Learned estimates of DFT results for possibly hypothetical materials (not first-principles results):

- Ga0.875In0.125As/In0.3125Al0.25Ga0.4375As on GaAs0.1875Sb0.8125(001): ML-HSE06 + spin-orbit coupling (remark: this method failed a lab check) ΔEv (In0.125Ga0.875As relative to In0.3125Al0.25Ga0.4375As) 0.19 eV
- Al0.5625Ga0.4375Sb/InP on GaSb(110): ML-HSE06 + spin-orbit coupling (remark: this method failed a lab check) ΔEv (Al0.5625Ga0.4375Sb relative to InP) 0.65 eV
- In0.5625Al0.1875Ga0.25P/Al0.25Ga0.75P on GaP(001): ML-HSE06 + spin-orbit coupling (remark: this method failed a lab check) ΔEv (In0.5625Al0.1875Ga0.25P relative to Al0.25Ga0.75P) 0.27 eV
- Zn0.5625Cd0.4375Se/Al0.75Ga0.25As0.3125Sb0.6875 on InP(001): ML-HSE06 + spin-orbit coupling (remark: this method failed a lab check) ΔEv (Zn0.5625Cd0.4375Se relative to Al0.75Ga0.25As0.3125Sb0.6875) -1.24 eV
- In0.3125Ga0.6875As0.75Sb0.25/In0.875Al0.125As0.5625P0.4375 on InP(001): ML-HSE06 + spin-orbit coupling (remark: this method failed a lab check) ΔEv (In0.3125Ga0.6875As0.75Sb0.25 relative to In0.875Al0.125As0.5625P0.4375) 0.47 eV
- In0.8125Al0.1875As0.4375P0.5625/AlAs on GaAs(001): ML-HSE06 + spin-orbit coupling (remark: this method failed a lab check) ΔEv (In0.8125Al0.1875As0.4375P0.5625 relative to AlAs) 0.39 eV
- Ga0.75In0.25P/AlP0.875As0.125 on In0.375Al0.625As(001): ML-HSE06 + spin-orbit coupling (remark: this method failed a lab check) ΔEv (In0.25Ga0.75P relative to AlAs0.125P0.875) 0.41 eV
- Al0.875In0.125N/Al0.9375In0.0625N on GaN(0001): ML-HSE06 + spin-orbit coupling (remark: this method failed a lab check) ΔEv (In0.125Al0.875N relative to In0.0625Al0.9375N) 0.07 eV
- In0.125Ga0.875As0.0625Sb0.9375/InP on In0.875Al0.125As(001): ML-HSE06 + spin-orbit coupling (remark: this method failed a lab check) ΔEv (In0.125Ga0.875As0.0625Sb0.9375 relative to InP) 0.98 eV
- Sn0.03125Si0.96875/ZnTe0.25Se0.75 on Si0.5Ge0.5(001): ML-HSE06 + spin-orbit coupling (remark: this method failed a lab check) ΔEv (Si0.96875Sn0.03125 relative to ZnSe0.75Te0.25) 0.27 eV
- GaSb/InSb0.125As0.875 on In0.125Al0.875Sb(001): ML-HSE06 + spin-orbit coupling (remark: this method failed a lab check) ΔEv (GaSb relative to InAs0.875Sb0.125) 0.44 eV
- Ge/Ga0.5625In0.4375As on GaAs(001): ML-HSE06 + spin-orbit coupling (remark: this method failed a lab check) ΔEv (Ge relative to In0.4375Ga0.5625As) 0.38 eV
- In0.375Ga0.625As0.8125Sb0.1875/Al0.5Ga0.5As0.5625Sb0.4375 on InAs(001): ML-HSE06 + spin-orbit coupling (remark: this method failed a lab check) ΔEv (In0.375Ga0.625As0.8125Sb0.1875 relative to Al0.5Ga0.5As0.5625Sb0.4375) 0.09 eV
- Ga0.5625Al0.4375Sb/MgSe0.8125S0.1875 on AlAs0.4375Sb0.5625(001): ML-HSE06 + spin-orbit coupling (remark: this method failed a lab check) ΔEv (Al0.4375Ga0.5625Sb relative to MgS0.1875Se0.8125) 2.50 eV
- InP/Hg0.3125Zn0.6875S0.5Se0.5 on GaAs(001): ML-HSE06 + spin-orbit coupling (remark: this method failed a lab check) ΔEv (InP relative to Hg0.3125Zn0.6875S0.5Se0.5) 0.49 eV
- In0.5625Al0.4375As0.125P0.875/Ga0.4375In0.5625As on InP(001): ML-HSE06 + spin-orbit coupling (remark: this method failed a lab check) ΔEv (In0.5625Al0.4375As0.125P0.875 relative to In0.5625Ga0.4375As) -0.49 eV